A machine-learned model estimated all of the following values to approximate the stated functional; they are not calculations or measurements. Some random noise has been added.

Density functional theory with estimated r2SCAN puts the separation energy per unit area (after relaxation, impurity kept on the side that minimizes the energy) for Os(0001) on monoclinic tungsten trioxide-type WO3(001) with N impurities at 1.4e15 cm⁻² between them (remark: not checked against measurements) at about 0.0 J m-2.
For reference, the estimated r2SCAN work of separation (relaxed separated slabs minus the joined interface, per unit area, with the impurity on its preferred side) for the Pb(111)/TaN(10-10) (tungsten carbide type) interface after the addition of an amount of Cr equivalent to 1.44 ML (remark: not checked against measurements) is 2.3 J m-2.
Going by estimated r2SCAN+rVV10, the work of separation (relaxed, with the impurity staying on whichever surface gives the lower energy) for TiAl(101) on orthorhombic perovskite-type CaZrO3(001) with 9.8e14 Cl atoms per square centimetre between them (remark: this method failed a lab check: a work of adhesion's change between two substrates) should be about 0.56 J m-2.
Density functional theory with estimated r2SCAN+rVV10 puts the relaxed separation work (lower of the values for leaving the impurity on the film or on the substrate) for an interface holding an amount of Al equivalent to 1/3 ML between NiAl(110) and FeB-type TiB(210) (remark: this method has passed no lab check, and failed one on pairs that react) at 2.9 J m-2.
Estimated r2SCAN work of separation (relaxed, with the impurity staying on whichever surface gives the lower energy) for Cu(111) deposited over 8.9e14 atoms/cm² of H on aluminium diboride-type MgB2(10-11) (remark: not checked against measurements): 0.95 J m-2.
In this work, the relaxed work of adhesion for a film of Pd(001) on HfO2(210) (polar orthorhombic hafnia type) with an amount of H equivalent to 0.94 ML at the interface (remark: not checked against measurements) at the estimated r2SCAN level is 0.4 J m-2.
The entry for an overlayer of Cd(0001) on matlockite-type LaOBr(001) with a sheet density of 3.5e14 C atoms per cm² at the buried interface (remark: this method failed a lab check: a work of adhesion's change between two substrates) records the estimated r2SCAN+rVV10 relaxed interfacial work of separation as 0.48 J m-2.
For the relaxed interfacial work of separation for Sn(100) in contact with rock salt-type KCl(001) across an interface containing Si at 0.33 monolayer coverage (remark: not checked against measurements), the estimated r2SCAN value is 0.02 J m-2.
Estimated r2SCAN+rVV10 relaxed work of separation (impurity left on the energetically preferred surface) for the W(110)/MnP-type PtSi(111) boundary decorated with 1/2 ML of S (remark: this method has passed no lab check, and failed one on pairs that react): about 1.08 J m-2.
The entry for the W(110)-on-orthorhombic perovskite-type LaScO3(100) interface carrying F impurities at 9.8e14 cm⁻² (remark: not checked against measurements) records the estimated r2SCAN film-substrate work of separation (including relaxation, with the impurity remaining on the surface where it is more stable) as 1.4 J m-2.
For reference, the estimated r2SCAN+rVV10 film-substrate work of separation (including relaxation, with the impurity remaining on the surface where it is more stable) for the Au(111)/rock salt-type NbN(001) interface after the addition of 1/2 ML of Mn (remark: this method has passed no lab check, and failed one on pairs that react) is 3.49 J m-2.
According to estimated r2SCAN+rVV10, the relaxed work of separation (cost per unit area of detaching the film, with the impurity on the more favourable face) for In(101) bonded to Nb-ended 211 MAX-type Nb2AlC(0001) with 2.7 atoms of O per square nanometre in between (remark: this method has passed no lab check, and failed one on pairs that react) equals about 2.2 J m-2.
Checked the estimated r2SCAN interfacial work of separation for CrB-type TaB(101) coated with Al(111), with 5.9e14 Al atoms per square centimetre at the boundary (remark: not checked against measurements) and got 1.92 J m-2.
The table lists the estimated r2SCAN+rVV10 work of separation (relaxed separated slabs minus the joined interface, per unit area, with the impurity on its preferred side) for TiSi-ended Mn5Si3-type Ti5Si3(10-11) covered first with 9.8e14 atoms/cm² of Cl and then with Cr(110) (remark: this method has passed no lab check, and failed one on pairs that react) as about 0.93 J m-2.
This section concerns Au(111) in contact with CrB-type VB(101) across an interface containing 4.4 atoms of Cl per square nanometre (remark: not checked against measurements), whose work of separation (relaxed separated slabs minus the joined interface, per unit area, with the impurity on its preferred side) in estimated r2SCAN is 0.47 J m-2.
